ML-r2SCAN predicts that a neutral Nb vacancy in NbPdPt3 (space group Cmcm) (Nb-rich) has a formation energy of 3.50 eV.